Neural-network predictions:

Calculations on SrInF5 [No. 15] with ML-r2SCAN yield an optical permittivity ε_opt of 2.09.
Calculations on Cs3Y3GeF14 [No. 187] with ML-r2SCAN yield an optical permittivity ε_opt of 2.40.
Calculations on Rb8Zr2Ti2H4N2O11 [P21] with ML-HSE06 yield an optical permittivity ε_opt of 2.81.
With ML-r2SCAN and r2SCAN+rVV10, we obtain for Cd2OSe [I-42d] an optical permittivity ε_opt of 7.34.
Calculations on Ba7Ti8SnO24 [I-4m2] with ML-r2SCAN yield a r2SCAN electronic dielectric constant of 5.76.
With ML-HSE06, on the structure from r2SCAN, we obtain for TlAs3O8 [No. 2] a high-frequency dielectric constant (HSE06) of 3.28.
With ML-r2SCAN, we obtain for Li4MgAg2Te3Se [No. 15] a r2SCAN electronic dielectric constant of 5.90.
Calculations on Na3VSe4 [No. 217] with ML-r2SCAN yield a r2SCAN electronic dielectric constant of 6.04.
Calculations on K2PbU2O8 [No. 166] with ML-HSE06 yield an optical permittivity ε_opt of 4.13.
Calculations on ordered BaTi0.375Zr0.625O3 [No. 221] with ML-r2SCAN yield an optical permittivity ε_opt of 4.99.
With ML-r2SCAN+U and HSE06, we obtain for RbY3(CrO4)2(OH)6 [No. 166] an optical permittivity ε_opt of 3.09.
With ML-r2SCAN, we obtain for RbKSe [No. 216] a r2SCAN electronic dielectric constant of 3.16.
Calculations on ordered Cs1.5K0.5MoO4 [No. 164] with ML-HSE06 yield an optical permittivity ε_opt of 2.66.
With ML-PBE0, we obtain for Sr2Zr7O16 [No. 148] an optical permittivity ε_opt of 4.17.
Calculations on LuSbS3 [P21/m] with ML-HSE06 yield an optical permittivity ε_opt of 7.32.
Calculations on NaAlSn5 [P21] with ML-HSE06, on the structure from r2SCAN+D4 yield a high-frequency dielectric constant (HSE06) of 17.3.
Calculations on Cs7Pa7AtSeS21 [No. 81] with ML-r2SCAN yield a r2SCAN electronic dielectric constant of 6.77.
With ML-r2SCAN, we obtain for Ca3SeF4 [No. 166] an optical permittivity ε_opt of 3.18.
With ML-r2SCAN, we obtain for Sr3ZnSb2O9 [P21/c] a r2SCAN electronic dielectric constant of 3.92.
Calculations on MgZn2As2 [P42/nmc] with ML-r2SCAN yield a r2SCAN electronic dielectric constant of 12.7.
With ML-r2SCANh, we obtain for CaTa6O16 [No. 38] an optical permittivity ε_opt of 4.82.
Calculations on Ca2SbN3 [C2/m] with ML-r2SCAN yield an optical permittivity ε_opt of 6.50.
With ML-r2SCAN, we obtain for AcGaHfO5 [C2/c] an optical permittivity ε_opt of 3.92.
With ML-HSE06, we obtain for SnCl2 [No. 166] an optical permittivity ε_opt of 4.23.
Calculations on VSbSO2F6 [No. 14] with ML-r2SCAN yield an optical permittivity ε_opt of 2.54.
With ML-HSE06, on the structure from r2SCAN, we obtain for KBO2 [No. 167] a high-frequency dielectric constant (HSE06) of 2.25.
With ML-r2SCAN, we obtain for TlGa2P3 [No. 36] a r2SCAN electronic dielectric constant of 11.1.
With ML-r2SCAN, we obtain for LiAlTiO4 [P4122] a r2SCAN electronic dielectric constant of 3.87.
Calculations on MgMoF5 [C2/c] with ML-r2SCAN+U and HSE06 yield an optical permittivity ε_opt of 2.17.
Calculations on Ti4Ta2O13 [No. 46] with ML-r2SCAN yield an optical permittivity ε_opt of 6.05.
Calculations on HIn5S8 [No. 216] with ML-r2SCAN yield an optical permittivity ε_opt of 6.81.
With ML-HSE06, we obtain for Sr3NiO2 [No. 136] an optical permittivity ε_opt of 6.00.